Machine-learning estimates, not calculations

Q: What does surrogate r2SCAN+rVV10 give for cubic Al (100) deposited on tetragonal MoSi2 (101)?
A: The separation work is 2.5 J m-2.

Task: estimate the surrogate r2SCAN+rVV10 result for hexagonal Nb3Se4 (10-10) deposited on tetragonal ZrO2 (100) (remark: this method failed a lab check: work of separation).
Answer: separation work 1.6 J m-2

Task: estimate the surrogate r2SCAN+rVV10 result for I-42d AgGaSe2(101) on P63/mmc AgAlO2(10-10).
Answer: separation work 0.8 J m-2

Task: estimate the surrogate r2SCAN+rVV10 result for R-3c InF3(0001) on Pnma ScAlO3(110).
Answer: separation work 1.6 J m-2

Q: What does surrogate r2SCAN+rVV10 give for Pbam Ru5Si3(110) on P42/mnm CoF2(100) (remark: this method failed a lab check: work of separation)?
A: The separation work is 1.1 J m-2.

Q: What does surrogate r2SCAN+rVV10 give for cubic ErAs (100) deposited on tetragonal TaNi2 (001)?
A: The separation work is 2.5 J m-2.

Q: What does surrogate r2SCAN+rVV10 give for cubic Nb3Au (110) deposited on cubic Pt (100)?
A: The separation work is 6 J m-2.

Task: estimate the surrogate r2SCAN+rVV10 result for trigonal Ge2Sb2Te5 (0001) deposited on rhombohedral KNdS2 (0001).
Answer: separation work 0.3 J m-2

Task: estimate the surrogate r2SCAN+rVV10 result for P63/mmc Hf(0001) on Pnma LaLuO3(100) (remark: this method failed a lab check: work of separation).
Answer: separation work 2.3 J m-2

Q: What does surrogate r2SCAN+rVV10 give for a Li (110) coating on anti-rutile-type Ti2N (110) (remark: this method has passed no lab check, and failed one on pairs that react)?
A: The ideal work of separation (W_sep) is 1.9 J m-2.

Q: What does surrogate r2SCAN+rVV10 give for tetragonal Cs2HgO2 (110) deposited on cubic SrSe (100)?
A: The separation work is 0.5 J m-2.

Q: What does surrogate r2SCAN+rVV10 give for tetragonal Ta3B2 (111) deposited on orthorhombic YGe (001)?
A: The separation work is 3 J m-2.